Machine-learning estimates, not calculations

Task: estimate the surrogate HSE06 result for a B dopant on a Hf site neighboring a Ti dopant on a Hf site in m-hafnium oxide (remark: shallow levels aren't counted).
Answer: (-2/-3) charge transition level above the VBM 5.24 eV

Task: estimate the estimated HSE06 result for a Hf dopant on a Ga site neighboring the H interstitial in wurtzite gallium nitride (P6_3mc) (remark: shallow levels aren't counted).
Answer: (+2/0) charge transition level above the VBM 2.1 eV

Q: What does ML-HSE06 give for Cl on O's site next to Fe on Al's site in alpha-Al2O3 (R-3c) (remark: shallow levels aren't counted)?
A: The (+2/+1) charge transition level above the VBM is 0.74 eV.